Fr3Te4At [Imm2, orthorhombic] by ML-r2SCAN+rVV10 => ΔEf -0.87 eV per atom
LuInSe2 [Fd-3m] by ML-r2SCAN+rVV10 => shear modulus of elasticity 27.2 GPa